Learned estimates of DFT results for possibly hypothetical materials (not calculations):

[ML-r²SCAN] Ga2SeO6 (P4_2/mnm): ΔE to next CB = 2.2 eV
[ML-r²SCAN] cubic pyrochlore scandium digermanate: ΔE to next CB = 0.0 eV
[ML-r2SCAN+rVV10] C15H13BrO5 (P-1): ΔE to next CB = 0.1 eV
[ML-r²SCAN] Zn2TiSr9Te3O22 (P6_3/mmc): ΔE to next CB = 0.2 eV
[ML-r2SCAN+rVV10] InYS2 (R3m): ΔE to next CB = 0.9 eV
[ML-r2SCAN+rVV10] C10H10V4O3 (C2): ΔE to next CB = 0.0 eV
[ML-r2SCAN+rVV10] C14H14CdCl2S2O (P-1): ΔE to next CB = 0.1 eV
[ML-r2SCAN+rVV10] C4H8Ru2O2Se (P-1): ΔE to next CB = 0.0 eV
[ML-r2SCAN+rVV10] KSb5S8 (Pc): ΔE to next CB = 0.0 eV
[ML-r2SCAN+rVV10] MgK2Br4 (P2_1): ΔE to next CB = 1.3 eV
[ML-r²SCAN] Mo8LaSe2O7F49 (P-3m1): ΔE to next CB = 0.0 eV
[ML-r²SCAN] PdKCsF6 (Fm-3m): ΔE to next CB = 0.0 eV
[ML-r²SCAN] PdCuTiScF12 (P2_1): ΔE to next CB = 0.1 eV
[ML-r²SCAN] Al2BeSiAs4 (R3): ΔE to next CB = 0.1 eV
[ML-r²SCAN] In5O6HCl4 (Cmc2_1): ΔE to next CB = 1.3 eV
[ML-r²SCAN] Ag4Hf3Ca2O10 (P-6m2): ΔE to next CB = 0.5 eV
[ML-r²SCAN] RhZnRbF6 (Imma): ΔE to next CB = 0.4 eV
[ML-r2SCAN+rVV10] C15H10N2Ni2S (Cc): ΔE to next CB = 0.0 eV
[ML-r2SCAN+rVV10] PbRb2SeS (Imm2): ΔE to next CB = 0.9 eV
[ML-r2SCAN+rVV10] SbPb2F9 (Cc): ΔE to next CB = 0.6 eV
[ML-r2SCAN+rVV10] CaBiO2Cl (P2_1/m): ΔE to next CB = 0.4 eV
[ML-r²SCAN] InBS2 (R-3m): ΔE to next CB = 0.1 eV
[ML-r²SCAN] Ca2TeWO8 (P3c1): ΔE to next CB = 0.6 eV
[ML-r2SCAN+rVV10] Zn(Si2NF3)2(AsF6)2 (P21/c): ΔE to next CB = 0.0 eV